Estimated by a model fitted to DFT

Fd-3m LaRu2(100) on F-43m CdSe(100)
functional: estimated r2SCAN+rVV10
remark: this method failed a lab check: work of separation
work of separation: 2.08 J/m²

orthorhombic CdP$_{2}$ (100)/orthorhombic ZnAs (100) interface
functional: estimated r2SCAN+rVV10
work of separation: 0.77 J/m²

cubic GaSb (110)/cubic GaP (110) interface
functional: estimated r2SCAN+rVV10
work of separation: 0.81 J/m²

Fm-3m K2Te(110) on Pnma SrZnO2(001)
functional: estimated r2SCAN+rVV10
work of separation: 0.91 J/m²

Fd-3m ZnAl2O4(111) on C2/c SnNb2O6(100)
functional: estimated r2SCAN+rVV10
work of separation: 2.2 J/m²

cubic YPt$_{3}$ (100)/cation-ordered rock-salt Li$_{3}$NbO$_{4}$ (110) interface
functional: estimated r2SCAN+rVV10
remark: this method failed a lab check: work of separation
work of separation: 1.12 J/m²

hexagonal YGa$_{2}$ (0001)/α-Ti$_{2}$Se (100) interface
functional: estimated r2SCAN+rVV10
work of separation: 2.61 J/m²

hexagonal Mg (0001)/hexagonal NbAu$_{2}$ (10$\bar{1}$0) interface
functional: estimated r2SCAN+rVV10
work of separation: 2.73 J/m²